Neural-network predictions for materials that may not exist

Calculations on ordered InAs0.2P0.8 [Cmc21, no. 36] with ML-DFT (r2SCAN) yield an ε∞ (r2SCAN) of 10.0.
Calculations on MgCd2S3 [Imm2, no. 44] with ML-hybrid DFT (HSE06) yield a high-frequency dielectric constant ε∞ of 4.63.